# Estimates from a network trained on simulations (not simulated directly)

Calculations on a S substitutional on O in SrZnO2 in Pnma with ML-HSE (remark: further charges may be stable) yield a charge-state transition level (0/1+) referenced to the VBM of 0.63 eV.
With ML-r2SCAN+rVV10 with HSE06 band edges, we obtain for the chrome carbide (101) [Pnma]/lead titanate (100) [P4mm] interface (remark: this method failed a lab check) an Ec − EF at the interface of 0.43 eV.
Calculations on a KTa0.5Sb0.5O3/La0.5Y0.5LuO3 heterostructure, coherently strained to (001)-oriented SrTiO3 with an ML model of a dielectric-dependent hybrid + SOC (remark: this method failed a lab check) yield a VBM of the first layer relative to the second layer of -1.10 eV.
Calculations on Sc4Ti8Be3O25 in C2/c with ML-r²SCAN yield a G-modulus of 89 GPa.
With ML-r2SCAN+rVV10, we obtain for W5C2Se5S3 in P-3m1 an isotropic average of the lattice thermal conductivity tensor at 300 K without isotopic disorder (phonon Boltzmann equation, r2SCAN meta-GGA) of 72 W m⁻¹ K⁻¹.
Calculations on Gd2InAlO6 in P21/c with ML-HSE yield a clamped-ion dielectric permittivity ε(∞) of 4.01.
With ML-r²SCAN, we obtain for Gd2Hf3CuO8 in P-1 (remark: without LO-TO splitting) a top zone-centre optical mode of 685 cm⁻¹.
With ML-r2SCAN+U, we obtain for TaWO4 in I4_1md (remark: without LO-TO splitting) a top zone-centre optical mode of 829 cm⁻¹.